Machine-learning estimates for possibly hypothetical materials (not simulated directly)

crystal; space group; theory; limiting efficiency of a 0.5-micrometre-thick solar cell based on the direct absorption spectrum [%]
Ag5Br2F3; P1; ML-r2SCAN shifted to the HSE06 gap; 17.4
Rb₃ZnNi₂F₉; P-3m1; ML-r2SCAN+U shifted to the HSE06 gap; 0.0
Sn4TeSe3; Pm; ML-r2SCAN+rVV10 shifted to the HSE06 gap; 16.2
Sr2PbAmO6; P-1; ML-r2SCAN shifted to the HSE06 gap; 17.7
NaPrSnS₃; P3m1; ML-r2SCAN+rVV10 shifted to the HSE06 gap; 9.6
Pb₂MnWO₆; Pnma; ML-r2SCAN+U shifted to the HSE06 gap; 3.9
Cs2Hg3S4; C2; ML-r2SCAN+rVV10 shifted to the HSE06 gap; 3.1
MgInScSe₄; I-4; ML-r2SCAN+rVV10 shifted to the HSE06 gap; 3.9
KAgAc₂F₈; Pmmm; ML-r2SCAN shifted to the HSE06 gap; 0.0
Al₆AsP₅; C2; ML-r2SCAN shifted to the HSE06 gap+SOC; 5.6
TiAlCo₅S₄O₈; Pmc2₁; ML-r2SCAN+U shifted to the HSE06 gap; 21.3
MgCaFe₂Ti₃(AsO₄)₆; P1; ML-r2SCAN+U shifted to the HSE06 gap; 7.0
Ra(OH)Cl; Pnma; ML-r2SCAN shifted to the HSE06 gap; 0.0
RbCdBr₃; Cmc2₁; ML-r2SCAN+rVV10 shifted to the HSE06 gap; 0.1
Pb₃ThO₈; Pm-3m; ML-r2SCAN shifted to the HSE06 gap; 11.6
BaSrCa2Bi2S; C2/m; ML-r2SCAN shifted to the HSE06 gap+SOC; 23.6
Rb₁₂Zn₂SO₇; P-1; ML-r2SCAN+rVV10 shifted to the HSE06 gap; 7.4
CaPb₂SnSe₄; P2/m; ML-r2SCAN+rVV10 shifted to the HSE06 gap; 9.8
Cs₂WO(O₂)F₄; P1; ML-r2SCAN+rVV10 shifted to the HSE06 gap; 0.1
Cs2TlCaCl5; P4/mmm; ML-r2SCAN+rVV10 shifted to the HSE06 gap; 0.0
CaSb₂CrF₆; R3m; ML-r2SCAN+U shifted to the HSE06 gap; 12.0
LaAl₃Te₆; P-1; ML-r2SCAN+rVV10 shifted to the HSE06 gap; 15.4
SnLi₂Te₂; Fddd; ML-r2SCAN+rVV10 shifted to the HSE06 gap; 22.0
NaClO₄; Pnma; ML-r2SCAN shifted to the HSE06 gap; 0.0